Properties predicted by machine learning (not simulated directly)

| Compound | Space group | System | Method | Remark | Formation energy with Fermi level in mid gap [eV] |
|---|---|---|---|---|---|
| AsLaSeSr | R3m | Ni(Sr), at the allowed chemical potentials that minimize its formation energy | ML-r2SCAN+rVV10 with HSE06 band edges | further charges may be stable | 2.49 |